ML estimates for known or invented materials (not simulated directly)

With ML-PBEsol, we obtain for Zr4Ta6BiMoPd in Cmcm a bulk modulus of 154 GPa.

With ML-r2SCAN with HSE06 band edges, we obtain for Mo/AlN(10$\bar{1}$0) (remark: this method failed a lab check) an n-type Schottky barrier height of 2.7 eV.